Machine-learning estimates, not calculations

With ML-predicted r²SCAN+rVV10, we obtain for hexagonal LiPd (0001) on top of cubic LaRu2 (111) an ideal work of separation of 2.79 J/m2.
Calculations on Pm-3m PrCd(110) on P-6m2 ZrTe(11-20) with ML-predicted r²SCAN+rVV10 yield an ideal work of separation of 1.59 J/m2.
Calculations on TiSi2 (010) (Cmcm) on top of cubic LaSn3 (100) with ML-predicted r²SCAN+rVV10 yield an ideal work of separation of 2.15 J/m2.
With ML-predicted r²SCAN+rVV10, we obtain for Cmcm VB(010) on Fm-3m TiN(100) an ideal work of separation of 5.95 J/m2.
With ML-predicted r²SCAN+rVV10, we obtain for a film of Ag (001) on baddeleyite-type ZrO2 (001) (remark: this method failed a lab check: a work of adhesion's change between two substrates) an ideal work of separation of 0.8 J/m2.
With ML-predicted r²SCAN+rVV10, we obtain for orthorhombic YGe (001) on top of tetragonal FePt (101) an ideal work of separation of 2.58 J/m2.
Calculations on TaN (10-10) (P-62m) on top of cubic HfB12 (111) with ML-predicted r²SCAN+rVV10 yield an ideal work of separation of 5.05 J/m2.
With ML-predicted r²SCAN+rVV10, we obtain for hexagonal Nb2GaC (0001) on top of orthorhombic Ru5Si3 (110) an ideal work of separation of 5.34 J/m2.
With ML-predicted r²SCAN+rVV10, we obtain for body-centered tetragonal In (101) on top of cubic CeO2 (111) (remark: this method failed a lab check: work of separation) an ideal work of separation of 0.85 J/m2.
Calculations on hexagonal Hf (0001) on top of hexagonal CuScO2 (11-20) with ML-predicted r²SCAN+rVV10 (remark: this method failed a lab check: work of separation) yield an ideal work of separation of 2.52 J/m2.
With ML-predicted r²SCAN+rVV10, we obtain for α-Ti3AlC2 (0001) on top of anti-ThCr2Si2-type Gd2BiO2 (001) an ideal work of separation of 3.46 J/m2.
With ML-predicted r²SCAN+rVV10, we obtain for Im-3m Na(110) on Pmc21 AlGaN2(100) [wurtzite (11-20)] (remark: this method failed a lab check: work of separation) an ideal work of separation of 0.94 J/m2.